Neural-network predictions for real and hypothetical materials (not simulated directly).

According to ML-HSE06, CdGeWS₃O₃ (Pmmn, orthorhombic) has an estimated least direct gap with spin-orbit coupling of 2.3 eV. At the ML-HSE06 level, BiTl₅Se₄ (C2/m, monoclinic) shows an estimated least direct gap with spin-orbit coupling of 0.7 eV. At the ML-HSE06 level, MoCd₂UO₈ (Pnma, orthorhombic) shows an estimated least direct gap with spin-orbit coupling of 3.6 eV. At the ML-HSE06 level, Mo₃Mg₃Sr₂Ba₄O₁₈ (I4/m, tetragonal) shows an estimated least direct gap with spin-orbit coupling of 3.7 eV. At the ML-HSE06 level, BiLaRb₂Te₄ (P2/m, monoclinic) shows an estimated least direct gap with spin-orbit coupling of 1.5 eV. According to ML-HSE06, ZrNBr (Pmmn) has an estimated least direct gap with spin-orbit coupling of 2.8 eV. According to ML-r2SCAN, K₂HfN₂O₈ (P3̄, trigonal) has an estimated least direct gap with spin-orbit coupling of 4.8 eV. At the ML-r2SCAN level, Sc2W2S2O13 (P-1) shows an estimated least direct gap with spin-orbit coupling of 2.5 eV. At the ML-r2SCAN level, TiCdCl₆ (R3̄, rhombohedral) shows an estimated least direct gap with spin-orbit coupling of 2.3 eV. At the ML-HSE06 level, Ga₂PbSiO₆ (C2/c, monoclinic) shows an estimated least direct gap with spin-orbit coupling of 4.6 eV. According to ML-r2SCAN, hafnium germanate (HfGeO₄) (I4₁/a, tetragonal) has an estimated least direct gap with spin-orbit coupling of 5.1 eV. At the ML-HSE06 level, BiCa₄PSe (I4mm, tetragonal) shows an estimated least direct gap with spin-orbit coupling of 1.2 eV. At the ML-HSE06 level, Ca2NAt (R-3m) shows an estimated least direct gap with spin-orbit coupling of 2.5 eV. According to ML-HSE06, Al3Bi2SbS9 (P21/c) has an estimated least direct gap with spin-orbit coupling of 2.4 eV. At the ML-r²SCAN+rVV10 level, yttrium(III) fluoride (YF₃) (Imm2, orthorhombic) shows an estimated least direct gap with spin-orbit coupling of 8.0 eV. According to ML-r²SCAN+rVV10, C₁₅F₉Br₂N (P1̄, triclinic) has an estimated least direct gap with spin-orbit coupling of 1.8 eV. At the ML-HSE06 level, SnGa₂GeS₆ (Fdd2, orthorhombic) shows an estimated least direct gap with spin-orbit coupling of 2.6 eV. According to ML-GW (G₀W₀@r²SCAN), chromic anhydride (CrO₃) (Pbcn, orthorhombic) has an estimated least direct gap with spin-orbit coupling of 3.7 eV. According to ML-HSE06, K8PuSn3BiS10 (Cccm) has an estimated least direct gap with spin-orbit coupling of 2.0 eV. According to ML-GW (G₀W₀@r²SCAN), CdS₂ (I4/mcm, tetragonal) has an estimated least direct gap with spin-orbit coupling of 2.6 eV. At the ML-r²SCAN+rVV10 level, B₂H₈Cl₅Zn₂N (P2₁/c, monoclinic) shows an estimated least direct gap with spin-orbit coupling of 5.4 eV. According to ML-r2SCAN, AuBaH₃ (I4/mmm, tetragonal) has an estimated least direct gap with spin-orbit coupling of 1.9 eV. At the ML-r2SCAN level, GaPb₂SbSe₅ (Pnma, orthorhombic) shows an estimated least direct gap with spin-orbit coupling of 1.2 eV. According to ML-HSE06, Na2CeBr6 (R-3) has an estimated least direct gap with spin-orbit coupling of 2.6 eV. At the ML-r²SCAN+rVV10 level, Sb(CH₃)(B₃)₂ (P1̄, triclinic) shows an estimated least direct gap with spin-orbit coupling of 2.2 eV. According to ML-GW (G₀W₀@r²SCAN), NaFeNbS3 (P21/m) has an estimated least direct gap with spin-orbit coupling of 0.8 eV. At the ML-HSE06 level, TaP₄S₆Cl₅ (P1̄, triclinic) shows an estimated least direct gap with spin-orbit coupling of 2.9 eV. At the ML-HSE06 level, LiPbBiSe3 (P21/m) shows an estimated least direct gap with spin-orbit coupling of 0.9 eV. According to ML-HSE06, Ir3Te4Br (P21/c) has an estimated least direct gap with spin-orbit coupling of 1.0 eV. At the ML-r2SCAN level, VAgF₆ (R3̄, rhombohedral) shows an estimated least direct gap with spin-orbit coupling of 1.2 eV. At the ML-r²SCAN+rVV10 level, Y4Bi2Se9 (Pnma) shows an estimated least direct gap with spin-orbit coupling of 1.0 eV. At the ML-r²SCAN+rVV10 level, LiCs₃Po₂I₁₂ (Pm, monoclinic) shows an estimated least direct gap with spin-orbit coupling of 1.1 eV.